Estimates, from a fitted model

In SiSbGe3, ML-estimated lattice contribution to the thermal conductivity is 4.51 W/(m K).
In LaSn2Ir3, ML-estimated lattice contribution to the thermal conductivity is 5.4 W/(m K).
In SmSb0.8Bi0.2O, ML-estimated lattice contribution to the thermal conductivity is 2.73 W/(m K).